Estimates, from a fitted model

Columns: ML-estimated highest phonon frequency [cm⁻¹]; ML-estimated heat conductivity [W/mK]
Lu4Ge3: 221 1.62
CoSc₃O₃: 584 5.7
Ti₂Eu₉Si₆S₂₀: 531 1.27
MnP₂O₄: 1100 3.47
NbLaS₄ [C2/c]: 416 1.33
Mg2As1.3P0.7O7: 1164 3.91
GaSiTe: 439 10.8
CdSe₂I: 222 0.70
Cd₂Mn₃As₃I₂₅: 237 0.51
CuN2I: 1312 1.92
Mn₂Gd₂O₇: 684 4.23
CeIn4P12: 431 2.64
MoMnCa₂O₆: 758 2.28
Li₅P₃SnF₂₄: 940 1.50
Rb2Al3PtBr15: 389 0.51
ScPdO₂: 700 89
CsBr₀.₆₈Cl₀.₃₂: 104 0.71
Ca₂Ge₇S₁₆ [P4̄b2]: 437 1.25
SbAsS₄ [C2/m]: 451 1.55
Hg₂Al₂Ta: 322 19.4
Ca4Se8SnSrTi: 286 0.62
Sn2Mo: 237 6.6
RuO(AsO4): 926 7.7
GaHoO₃: 690 6.7
MgRe₂Sr₄O₁₂: 881 2.02
Ti2OsC2: 667 24.4
La₃BiO₃S₃: 475 1.47
PdCoAs: 280 12.3
NaNiTe2: 219 5.2
KNb3NiO9 [Pnc2]: 921 1.85
TlCr2Se2Cl3: 340 1.30
CdBr₂O₆ [P2₁2₁2₁]: 847 1.60